Calculated results with some random noise added

m-ZrO2, pair made of O-site N and an O vacancy defect / approximate HSE06 (remark: N_O–v_O(+6) may not be converged) / (+6/+4) CTL above the VBM 1.19 eV
sapphire (Al2O3), pair made of O-site F and Al-site Ge / approximate HSE06 (remark: some electrons of F_O–Ge_Al(-4) may be the host's own; some electrons of Ge_Al(-3) may be the host's own) / binding energy of the complex for E_F at the CBM (energy cost of separating the pair) 2.62 eV
baddeleyite-type HfO2, pair made of O-site N and O-site N / approximate HSE06 (remark: N_O–N_O(+6) may not be converged) / binding energy of the complex for N_O (q = +2) + N_O (q = +4) -> (N_O-N_O) (q = +6) (energy cost of separating the pair) 1.64 eV
h-BN [P63/mmc], N on B's site next to interstitial H / approximate HSE06 / binding energy of the complex for N_B (q = 0) + H_i (q = +1) -> (N_B-H_i) (q = +1) (energy cost of separating the pair) 1.17 eV
diamond-cubic Ge [Fd-3m], pair made of C on a lattice site and P on a lattice site / approximate HSE06 / binding energy of the complex for C_Ge (q = 0) + P_Ge (q = +1) + 2 e⁻ -> (C_Ge-P_Ge) (q = -1) (energy cost of separating the pair) -0.1 eV
ordered crystalline InGaZnO4 [P2/m], migration of the Cr interstitial, q = +3, unpaired electrons: 3 / approximate r2SCAN (remark: r2SCAN's barrier changed by +0.41 eV from the smaller supercell to the larger, so it may not be converged in the cell's size) / [0 1 0] migration barrier 0.99 eV
diamond cubic Si, pair made of As on a lattice site and P on a lattice site / approximate HSE06 / (+2/+1) CTL above the VBM 0.62 eV
3C-SiC, carbon divacancy / approximate HSE06 / donor ionization energy (+1/0) 0.51 eV
beta-Ga2O3, pair made of Ga-site In and O-site S / approximate HSE06 / binding energy of the complex for In_Ga (q = 0) + S_O (q = +2) -> (In_Ga-S_O) (q = +2) (energy cost of separating the pair) -0.49 eV
alpha-quartz SiO2 [P3221], pair made of Si-site Mg and Si-site Sn / approximate HSE06 / binding energy of the complex for Mg_Si (q = -1) + Sn_Si (q = 0) -> (Mg_Si-Sn_Si) (q = -1) (energy cost of separating the pair) 0.16 eV
diamond (C), pair made of Al on a lattice site and Si on a lattice site / approximate HSE06 / acceptor ionization energy (0/−1) 3.55 eV
rhombohedral perovskite LaAlO3, pair made of La-site Sr and a La vacancy defect / approximate HSE06 (remark: Sr_La–v_La(-2) has rearranged away from the named sites; the host may rearrange around Sr_La–v_La(-2)) / binding energy of the complex for Sr_La (q = -1) + Vac_La (q = -1) -> (Sr_La-Vac_La) (q = -2) (energy cost of separating the pair) 0.19 eV
zinc-blende GaAs [F-43m], Ga-vacancy-assisted migration of Ga-site Fe, q = -3, unpaired electrons: 5 / approximate r2SCAN / migration barrier in all three dimensions 1.96 eV
cubic Sc2O3, pair made of an O vacancy defect and a H interstitial / approximate HSE06 (remark: the atom fills the vacancy) / (0/−1) CTL below the CBM 0.29 eV
HfZrO4 [Pc], Ga on Hf's site next to Sr on Hf's site, an ordered alloy / approximate HSE06 (remark: the host may rearrange around Ga_Hf–Sr_Hf(0); the host may rearrange around Ga_Hf–Sr_Hf(-1)) / (0/−1) CTL below the CBM 4.74 eV
wurtzite ZnO, pair made of Zn-site Al and an O vacancy defect / approximate HSE06 / (+3/+1) CTL below the CBM -0.02 eV